Predictions of a model fitted to DFT for known or invented materials (not first-principles results).

formula  theory  ρ [g/cm³]
amorphous Te68Y21Ta11 oxynitride with 32% N  an ML model of a learned potential  5.25
amorphous Ga11Si5Se84 (at.%)  an ML model of a learned potential  4.08
amorphous As14Se42S44 (at.%)  an ML model of a learned potential  3.22
amorphous Ga11Ge22Sb22Se45 (at.%)  an ML model of a learned potential  5.06